Properties predicted by machine learning for possibly hypothetical materials (not calculations).

We ran ML-r2SCAN on the (100) surface of BiSbCl8 [P21/c, No. 14] and found that its specific surface energy is 0.0 J m⁻².
When TlOsO4 [P-1, No. 2] is calculated with ML-HSE06, the ΔH_f is -0.9 eV/atom.
We ran ML-r2SCAN+rVV10 with HSE06 band edges on the V_Na defect in Na2In2Te3S [C2, No. 5] (remark: further charges may be stable) and found that its ε(0/-) − E_v is 0.4 eV.
When ThH2-type Pt2Si(101) with an In(101) overlayer is calculated with ML-r2SCAN+rVV10 (remark: this method failed a lab check), the work of separation is 2.1 J m⁻².
When the (001) surface of SrRhAuSn2 [P-4m2] is calculated with ML-r2SCAN, the specific surface energy is 0.9 J m⁻².
When Ti25Nb4GaSe24 [P2/m, No. 10] is calculated with ML-r2SCAN+rVV10, the ΔH_f is -1.2 eV/atom.
When CuNb2Te4 [Pm, No. 6] is calculated with ML-optB86b-vdW, the estimated electronic band gap is 0.0 eV.
We ran ML-r2SCAN on La2Rh3As [R-3m, No. 166] and found that its shear elastic modulus is 33 GPa.
When Si26.5Al10.8O49.5N13.2 glass is calculated with ML-r2SCAN (remark: a learned potential made the glass), the formation energy is -2.5 eV/atom.
We ran ML-r2SCAN+rVV10 on Na4BaCl6 [Cmcm, No. 63] (remark: without LO-TO splitting) and found that its highest Γ-point phonon frequency is 249 cm^-1.
We ran ML-r2SCAN+rVV10 on a two-layer InTe slab (remark: this method failed a lab check) and found that its work of separation is 0.23 J m⁻².
We ran ML-r2SCAN on NdIr3Ga2 [P6/mmm, No. 191] (remark: 4f levels left out) and found that its estimated electronic band gap is 0.0 eV.
We ran ML-HSE06 on the V_As defect in Mg2GaAsN4 [Pmn21, No. 31] (remark: further charges may be stable) and found that its ε(+/0) − E_v is 2.3 eV.
When a dilute Sb solute in Mo [Im-3m] is calculated with ML-r2SCAN, the solution energy referenced to the solute's elemental chemical potential is 0.7 eV.
We ran ML-HSE06 on the (010) surface of SrCa2Ga6N2O9 [Fdd2, No. 43] (from the bulk band edges) and found that its ionization potential (IP) is 6.7 eV.
We ran ML-r2SCAN+rVV10 on CrTeO6 [Pc] and found that its ΔH_f is -1.3 eV/atom.
When AlZr on amorphous Al2O3 with 7 O/nm² between them is calculated with ML-r2SCAN (remark: a learned potential made the glass; this method failed a lab check), the gate electrode EWF is 3.6 eV.
We ran ML-r2SCAN with HSE06 band edges on the V_Y defect in Na3YSc2Se6 [C2/m, No. 12] (remark: further charges may be stable) and found that its ε(0/-) − E_v is 0.5 eV.
When the H_i defect in BaTe3 [P-421m, No. 113] is calculated with ML-HSE06 (remark: further charges may be stable), the ε(+/0) − E_v is 0.9 eV.
When the ZnO(10-10)–ZrOs2 interface is calculated with ML-r2SCAN with HSE06 band edges (remark: this method failed a lab check), the Φ_Bn is -0.2 eV.
When Al2GeS [Pna21] is calculated with ML-r2SCAN, the shear elastic modulus is 39 GPa.
We ran ML-r2SCAN on Cr4Fe3SnHS12 [F-43m] and found that its average linear thermal expansion coefficient at 300 K is 8 ppm/°C.
When GaSm2Se4 [Fd-3m, No. 227] is calculated with ML-r2SCAN, the incompressibility is 56 GPa.
When AlMo(BO3)2 [Pnn2, No. 34] is calculated with ML-r2SCAN+U, the hole effective mass is 10 mₑ.